Estimates from a network trained on simulations for real and hypothetical materials (not first-principles results)

ML-HSE06+SOC run on interface of Al0.1875Ga0.8125As0.1875P0.8125 with GaAs (substrate: AlP(001)) (remark: this method failed a lab check) finished: band offset CBM(GaAs) − CBM(Al0.1875Ga0.8125As0.1875P0.8125) = 0.0 eV
ML-r2SCAN run on Ba4LuRu3O12 (Cm) finished: valence-band hole effective mass = 11 m0
ML-HSE06 run on Sc4Ca3O9 (C2/m, no. 12) finished: predicted E_g = 4.8 eV
ML-r2SCAN run on ScNiGa (Cmcm), Ni and Ga on each other's sites, charge: 0 finished: defect formation energy E_form of a closely spaced antisite pair = 1.1 eV